Machine-learning estimates, not calculations

estimated HSE06 gives a nearest-neighbor pair of an extra, interstitial C atom and interstitial Be in monoclinic Ga2O3 a binding energy associated with Be_i(+2) + C_i(+1) → Be_i–C_i(+3) of -0.61 eV.